Estimates from a network trained on simulations for materials that may not exist

ML-r2SCAN+rVV10 run on Ni(001) on LaAlO3(10−10) (rhombohedral perovskite structure) (remark: this method failed a lab check) finished: work of separation = 1.45 J/m²
ML-r2SCAN+rVV10 run on Ca (001)/Sr-terminated SrHfO₃ (101) (remark: this method failed a lab check) finished: work of separation = 0.96 J/m²
ML-r2SCAN+rVV10 run on Fe (110)/Ta₂Si (112) (remark: this method failed a lab check) finished: work of separation = 4.33 J/m²
ML-r2SCAN+rVV10 run on Be (0001)/MgF₂ (100) (remark: this method failed a lab check) finished: work of separation = 0.19 J/m²
ML-r2SCAN+rVV10 run on In (101)/Ta-terminated TaB₂ (0001) (remark: this method failed a lab check) finished: work of separation = 3.17 J/m²
ML-r2SCAN+rVV10 run on Ir (111)/ZrSi (210) (remark: this method failed a lab check) finished: work of separation = 4.50 J/m²
ML-r2SCAN+rVV10 run on Zr(0001) on CeO2(111) (fluorite structure) (remark: this method failed a lab check) finished: work of separation = 3.08 J/m²
ML-r2SCAN+rVV10 run on Rh (001)/MgSiN₂ (010) (remark: this method failed a lab check) finished: work of separation = 2.51 J/m²
ML-r2SCAN+rVV10 run on Fe (110)/RuO₂ (101) (remark: this method failed a lab check) finished: work of separation = 3.64 J/m²
ML-r2SCAN+rVV10 run on Sb(0001) on YB6(111) (calcium hexaboride structure) (remark: this method failed a lab check) finished: work of separation = 0.52 J/m²
ML-r2SCAN+rVV10 run on Co(0001) on SrF2(110) (fluorite structure) (remark: this method failed a lab check) finished: work of separation = 0.50 J/m²
ML-r2SCAN+rVV10 run on Mo (110)/IrO₂ (101) (remark: this method failed a lab check) finished: work of separation = 4.57 J/m²